# Predictions of a model fitted to DFT for real and hypothetical materials (not simulated directly)

formula  space group  system  functional  remark  result
Cu2GeTeO2  Imm2  Re on Cu's site  an ML model of the study of a defect (r2SCAN, against HSE06's band edges)  further charges may be stable  defect formation energy at mid-gap under the most favorable growth conditions 4.27 eV
rhombohedral Pt3Te4 (0001)/orthorhombic AlGaN2 (100) [wurtzite (11-20)] contact, fit 4  -  -  ML-r2SCAN+rVV10 with HSE06 band edges  this method failed a lab check  n-type SBH 2.55 eV